crystal & space group & system & functional & remark & result \\
\hline
Cu$_3$Ho$_2$S$_{20}$Si$_4$V$_6$(001) surface & Pmn2$_1$, No. 31 & - & ML-r²SCAN+rVV10 & - & surface energy 0.8 J/m2 \\
ZrO$_2$ with a ReZr metal gate & - & - & ML-r²SCAN & a learned potential made the glass & work of separation with slabs frozen at the interface geometry 3.9 J/m2 \\
Si$_{21.3}$Mg$_{18.1}$O$_{60.6}$ glass & - & - & ML-r²SCAN & a learned potential made the glass & estimated energy gap including band tails 4.3 eV \\
CsDyS$_4$ & P4/nbm, No. 125 & nitrogen substitutional on sulfur ($\mathrm{N_{S}}$) & ML-HSE & further charges may be stable; 4f levels left out & acceptor ionization energy (0/-1) 0.7 eV \\